According to ML-r2SCAN, PdInSb (Cmce, no. 64) has a plasma frequency of 4.53 eV.

At the ML-r2SCAN level, Mg3ZrCo4 (Cmce) shows a plasma frequency of 2.67 eV.

At the ML-r2SCAN level, Mg3Zr3ZnNi (P-421m, no. 113) shows a plasma frequency of 2.65 eV.

At the ML-r2SCAN level, MgTiON (P4/nmm, no. 129) shows a plasma frequency of 4.29 eV.

According to ML-r2SCAN, Cu3Fe2Ga3Ge (P-62m, no. 189) has a plasma frequency of 2.93 eV.

At the ML-r2SCAN level, Co2MoGa (I4/mmm, no. 139) shows a plasma frequency of 3.79 eV.

According to ML-r2SCAN+U, Ce2Br3Cl2F2 (P3) has a plasma frequency of 0.34 eV.

At the ML-r2SCAN level, Y3Ni9Ge4 (Cm, no. 8) shows a plasma frequency of 2.17 eV.

At the ML-r2SCAN level, MnIr2Fe (I-4m2) shows a plasma frequency of 3.64 eV.

At the ML-r2SCAN level, HfZnAl (P-6m2) shows a plasma frequency of 4.44 eV.

At the ML-r2SCAN level, Ni5Ca (Cmmm, no. 65) shows a plasma frequency of 4.16 eV.

According to ML-r2SCAN, Ag16Hg8Ge7RuO32 (P1, no. 1) has a plasma frequency of 0.31 eV.

According to ML-r2SCAN, Co2NiGe6 (P-3m1, no. 164) has a plasma frequency of 5.21 eV.

At the ML-r2SCAN level, Sc5Pd4Pt (P4/mmm, no. 123) shows a plasma frequency of 6.15 eV.

At the ML-r2SCAN level, Mg2Pt2Ge (R3m, no. 160) shows a plasma frequency of 5.40 eV.

According to ML-r2SCAN, LaRhPd (Imma, no. 74) has a plasma frequency of 3.36 eV.

At the ML-r2SCAN level, Ni5TaZn6 (Cmmm, no. 65) shows a plasma frequency of 3.75 eV.

According to ML-r2SCAN, Ba5Ca3La2As10Au10 (P1) has a plasma frequency of 0.80 eV.

At the ML-r2SCAN level, Mn3RhS6 (R-3, no. 148) shows a plasma frequency of 1.68 eV.

According to ML-r2SCAN, Sr2RhIrZn6 (R-3m) has a plasma frequency of 3.10 eV.

At the ML-r2SCAN level, Ca2RuIn (Immm) shows a plasma frequency of 3.85 eV.

According to ML-r2SCAN, Mg8RhBi2 (C2/m, no. 12) has a plasma frequency of 3.66 eV.

At the ML-r2SCAN+rVV10 level, LaVSb (I4/mmm, no. 139) shows a plasma frequency of 1.99 eV.

According to ML-r2SCAN, Co3Ni3Cu (Pmma, no. 51) has a plasma frequency of 5.89 eV.

At the ML-r2SCAN level, BaAu2Ga2 (R3m, no. 160) shows a plasma frequency of 4.53 eV.

At the ML-r2SCAN level, ScZr5Al3 (P63/mcm, no. 193) shows a plasma frequency of 3.11 eV.

At the ML-r2SCAN level, Sr8VPd6Pt2 (R3, no. 146) shows a plasma frequency of 1.76 eV.

According to ML-r2SCAN+rVV10, BiMnSe2 (R-3m) has a plasma frequency of 4.90 eV.

At the ML-r2SCAN level, Ni3PtGa3Al (R3, no. 146) shows a plasma frequency of 2.93 eV.

At the ML-r2SCAN level, Ti8H2Sb (C2/m) shows a plasma frequency of 1.60 eV.

According to ML-r2SCAN, CuRh3 (I4/mmm, no. 139) has a plasma frequency of 5.23 eV.

At the ML-r2SCAN level, Ba3Cr3MoAu2N2 (I-4m2, no. 119) shows a plasma frequency of 2.21 eV.